Machine-learning estimates, not calculations

Formula	Theory	Remark	Work per unit area to separate the interface into two free surfaces [J m⁻²]
cubic YZn(100)/bcc cesium(100) interface	estimated r2SCAN+rVV10	-	0.7
cubic thorium mononitride (100)/tetragonal Mo5Ge3(110) interface	estimated r2SCAN+rVV10	-	2.5
trigonal zirconium ditelluride (0001)/orthorhombic zirconium digermanide (010) interface	estimated r2SCAN+rVV10	-	1.1
orthorhombic iron diphosphide (101)/cubic germanium(100) interface	estimated r2SCAN+rVV10	-	2.1
perovskite Ti3AlC(100)/pyrite-type platinum diarsenide (100) interface	estimated r2SCAN+rVV10	this method failed a lab check: work of separation	2.7
hexagonal technetium(10-11)/orthorhombic Ag3Sn(100) interface	estimated r2SCAN+rVV10	-	3.2
tetragonal pentaniobium trisilicide (110)/antiperovskite Ti3AlN(110) interface	estimated r2SCAN+rVV10	-	4
hexagonal cobalt(0001)/hexagonal tungsten diselenide (0001) interface	estimated r2SCAN+rVV10	this method failed a lab check: work of separation	0.9
pyrochlore bismuth ruthenate (111)/cubic lead selenide (111) interface	estimated r2SCAN+rVV10	this method failed a lab check: work of separation	0.6
cubic gallium antimonide (110)/cubic xenon(111) interface	estimated r2SCAN+rVV10	-	0.2
C2/m Hf2Te(001) on I4/mmm Sr2ZnN2(001)	estimated r2SCAN+rVV10	this method failed a lab check: work of separation	1.4
Heusler Co2FeGa(111)/tetragonal Zr2Ni(211) interface	estimated r2SCAN+rVV10	-	4.6